Machine-learning estimates, not calculations

We ran ML-HSE06 hybrid DFT on a complex of a vanadium substitutional on Si and interstitial K in 4H-silicon carbide and found that its pair binding energy (energy cost of separating the pair) for neutral pair from neutral constituents is 2.13 eV.

When an interstitial Li atom in the first coordination shell of Sr on the Hf sublattice in polar orthorhombic HfO2 is calculated with ML-estimated HSE06, the complex binding energy, Sr_Hf(-2) + Li_i(-1) → Sr_Hf–Li_i(-3) is 0.25 eV.

We ran ML-estimated HSE06 on the P_O-V_O pair in anatase TiO2 and found that its binding energy (attraction positive) for P_O(+5) + v_O(+2) → P_O–v_O(+7) is -0.27 eV.

We ran ML-HSE06 on Fe at a site normally held by Al as a nearest neighbour of substitutional Se on the N site in wurtzite AlN in P63mc and found that its stabilization energy of the pair in Fe_Al(-1) + Se_N(0) → Fe_Al–Se_N(-1) is 1.06 eV.

When the Fe_i defect in the first coordination shell of Co at an interstitial site in Si-I is calculated with estimated HSE06, the binding energy when E_F lies at the valence band's top is -0.18 eV.

We ran ML-predicted HSE06 on N on the P site beside Ba replacing an In atom in zinc-blende InP in F-43m and found that its binding energy (positive if they attract) (Fermi level at the valence band's top) is 0.74 eV.

We ran surrogate HSE06 on Si in place of one Sn atom next to an extra, interstitial C atom in α-SnO and found that its energy lowering upon pairing, Si_Sn(0) + C_i(0) → Si_Sn–C_i(0) is 0.89 eV.

We ran ML-HSE06 on the Mo_Al-Zr_Al complex in α-Al2O3 and found that its binding energy (positive if they attract) (Mo_Al(-1) + Zr_Al(0) → Mo_Al–Zr_Al(-1)) is 1.46 eV.

We ran ML-estimated HSE06 on Ca substituting for Ga paired with an extra, interstitial F atom in β-Ga2O3 and found that its binding energy (positive if they attract) (Ca_Ga(0) + F_i(0) → Ca_Ga–F_i(0)) is 1.14 eV.

When a complex of P at an In site and a P atom occupying a Zn site in InGaZnO4 in P2/m (an ordered alloy) is calculated with estimated HSE06, the binding energy (positive if they attract) (P_In(+2) + P_Zn(+3) → P_In–P_Zn(+5)) is -0.89 eV.

When a complex of a Si_B substitution and W in place of one B atom in cubic BN is calculated with ML-predicted HSE06, the reaction energy gain for Si_B(+1) + W_B(0) → Si_B–W_B(+1) is 0.38 eV.

When a single O interstitial adjacent to Ba substituting for Ge in SiGe, ordered as zinc blende (the real alloy is random) is calculated with ML-estimated HSE06, the binding energy in the neutral charge state is 0.99 eV.

We ran ML-predicted HSE06 on the Nb_Zn substitutional defect paired with Sn at a site normally held by Zn at nearest-neighbour distance in zinc-blende ZnS in F-43m and found that its pair binding energy at total charge +1 is 0.33 eV.

When substitutional Al on the Zn site and Ca at a site normally held by Zn side by side in wurtzite ZnO in P63mc is calculated with ML-predicted HSE06, the binding energy (positive if they attract) (Al_Zn(+1) + Ca_Zn(0) → Al_Zn–Ca_Zn(+1)) is 0.07 eV.

We ran ML-estimated HSE06 on a nearest-neighbor pair of an extra, interstitial H atom and Lu substituting for Zr in monoclinic ZrO2 and found that its association energy for Lu_Zr(0) + H_i(+1) → Lu_Zr–H_i(+1) is 0.18 eV.

When Ti on Ga's site next to Zn on Ga's site in zinc-blende GaAs is calculated with ML-predicted HSE06, the defect-pair binding energy for Ti_Ga(+1) + Zn_Ga(-1) → Ti_Ga–Zn_Ga(0) is 0.33 eV.